Compound	Theory	Remark	Contact angle [°]
CuAu(101) on a Ti-terminated Ti5Si3(0001) (Mn5Si3 type) substrate	ML-r²SCAN+rVV10	this method failed a lab check	2